Surrogate-model predictions

With surrogate HSE06, we obtain for one C atom in place of a host Hf atom with F occupying one O site as its nearest neighbour in m-HfO2 a binding energy (Fermi level at the conduction band's bottom) of 2.39 eV.